Estimated by a model fitted to DFT

We ran ML-predicted DFT-r2SCAN on Ti diffusing interstitially in 4H-CSi (charge state +1) and found that its migration barrier is 3.04 eV.